| Crystal | Theory | Remark | Work of separation (WoS) [J m-2] |
|---|---|---|---|
| Zn(0001) in contact with LiF(001) | ML-r²SCAN+rVV10 | this method failed a lab check | 0.3 |
| Ta(110) in contact with Li3PO4(110) | ML-r²SCAN+rVV10 | this method failed a lab check | 0.7 |
| Ta(110) in contact with zinc blende-type BN(110) | ML-r²SCAN+rVV10 | this method failed a lab check | 3.0 |
| Sr(111) in contact with BeO(11−20) | ML-r²SCAN+rVV10 | this method failed a lab check | 0.5 |
| Pt(111) in contact with BeO(10−10) | ML-r²SCAN+rVV10 | this method failed a lab check | 0.8 |
| Pb(001) in contact with NaCl(001) | ML-r²SCAN+rVV10 | this method failed a lab check | 0.2 |
| Cd(0001) in contact with RuO2(100) | ML-r²SCAN+rVV10 | this method failed a lab check | 1.2 |
| Cr(110) in contact with Sb2O3(100) | ML-r²SCAN+rVV10 | this method failed a lab check | 1.0 |
| Ag(111) in contact with YTaO4(010) | ML-r²SCAN+rVV10 | this method failed a lab check | 0.5 |
| Ir(111) in contact with CoSi2(111) | ML-r²SCAN+rVV10 | this method failed a lab check | 4.3 |
| CuZn(110) in contact with La2O3(0001) | ML-r²SCAN+rVV10 | this method failed a lab check | 0.8 |
| Ag(001) in contact with Cu2O(111) | ML-r²SCAN+rVV10 | this method failed a lab check | 1.6 |
| Al(111) in contact with polar orthorhombic hafnia-type ZrO2(110) | ML-r²SCAN+rVV10 | this method failed a lab check | 1.4 |
| Pt3Sn(111) on Mo-ended MoC(0001) (tungsten carbide structure) | ML-r²SCAN+rVV10 | this method failed a lab check | 4.5 |
| Cu(001) in contact with YF3(001) | ML-r²SCAN+rVV10 | this method failed a lab check | 0.7 |
| Ru(0001) in contact with LaB6(111) | ML-r²SCAN+rVV10 | this method failed a lab check | 3.1 |
| Ni(111) in contact with NaCl(001) | ML-r²SCAN+rVV10 | this method failed a lab check | 0.5 |
| Sr(001) on GaN(10−10) (wurtzite structure) | ML-r²SCAN+rVV10 | this method failed a lab check | 1.6 |
| Ni(111) on TaSi2(10−11) (C40 structure) | ML-r²SCAN+rVV10 | this method failed a lab check | 4.2 |
| Ag(111) on LiYF4(112) (scheelite structure) | ML-r²SCAN+rVV10 | this method failed a lab check | 0.4 |
| Ag(001) in contact with LiCl(110) | ML-r²SCAN+rVV10 | this method failed a lab check | 0.5 |
| Os(0001) on Hf-ended SrHfO3(010) (orthorhombic perovskite structure) | ML-r²SCAN+rVV10 | this method failed a lab check | 1.6 |
| Li(110) on NaTaO3(001) (orthorhombic perovskite structure) | ML-r²SCAN+rVV10 | this method failed a lab check | 1.5 |
| Pt(001) in contact with ZrC(110) | ML-r²SCAN+rVV10 | this method failed a lab check | 4.9 |